formula & functional & remark & electron barrier from the first layer into the second [eV] \\
\hline
gallium nitride/Mg0.25Cd0.25Zn0.5O interface, strained to ZnO (0001) & ML-HSE06 with spin–orbit coupling & this method failed a lab check & -0.6 \\